Surrogate-model predictions

[ML-predicted r²SCAN+rVV10] film of tetragonal BaSrTi₂O₆(110) [perovskite (100)] on orthorhombic SrSnO₃(010): ideal work of separation (W_sep) = 2.98 J/m2
[ML-predicted r²SCAN+rVV10] film of hexagonal Pt₂Si₃(101̄0) on orthorhombic LaAsTe(001) (remark: this method failed a lab check: work of separation): ideal work of separation (W_sep) = 1.22 J/m2
[ML-predicted r²SCAN+rVV10] film of hexagonal NbB₂(101̄1) on β-Co(111): ideal work of separation (W_sep) = 4.3 J/m2
[ML-predicted r²SCAN+rVV10] film of rhombohedral RbDyS₂(101̄4) on rhombohedral KLuS₂(101̄4): ideal work of separation (W_sep) = 1.15 J/m2
[ML-predicted r²SCAN+rVV10] film of hexagonal NiSb(101̄1) on cubic RuSe₂(100) (remark: this method failed a lab check: work of separation): ideal work of separation (W_sep) = 1.57 J/m2
[ML-predicted r²SCAN+rVV10] film of rhombohedral TlSbTe₂(0001) on trigonal La₂O₃(0001): ideal work of separation (W_sep) = 0.21 J/m2
[ML-predicted r²SCAN+rVV10] film of CsCl-type TiRe(100) on B2 TlCl(110) (remark: this method failed a lab check: work of separation): ideal work of separation (W_sep) = 1.3 J/m2
[ML-predicted r²SCAN+rVV10] film of tetragonal Sn(110) on tetragonal TaRu(110): ideal work of separation (W_sep) = 2.87 J/m2
[ML-predicted r²SCAN+rVV10] film of bct In(110) on tetragonal Y₂BiO₂(101): ideal work of separation (W_sep) = 0.9 J/m2
[ML-predicted r²SCAN+rVV10] film of β-Ta₂N(101̄0) on hexagonal MoS₂(0001) (remark: this method failed a lab check: work of separation): ideal work of separation (W_sep) = 1.37 J/m2
[ML-predicted r²SCAN+rVV10] film of tetragonal FePt(001) on hexagonal Ti(101̄0): ideal work of separation (W_sep) = 5.78 J/m2
[ML-predicted r²SCAN+rVV10] Fd-3m MgCu2(100) on I4/m Nb4N5(001): ideal work of separation (W_sep) = 2.21 J/m2
[ML-predicted r²SCAN+rVV10] Cmcm YGe(010) on P2/c InTaO4(110) (remark: this method failed a lab check: work of separation): ideal work of separation (W_sep) = 2.47 J/m2
[ML-predicted r²SCAN+rVV10] TaSi₂(0001) covered by Nb(110) (remark: this method has passed no lab check, and failed one on pairs that react): separation work = 4.83 J/m2
[ML-predicted r²SCAN+rVV10] film of cubic V₃Sb(110) on cubic Mo₃Ga(110): ideal work of separation (W_sep) = 6.75 J/m2
[ML-predicted r²SCAN+rVV10] film of monoclinic Ta₆S(101̄) on cubic GaP(110) (remark: this method failed a lab check: work of separation): ideal work of separation (W_sep) = 2.36 J/m2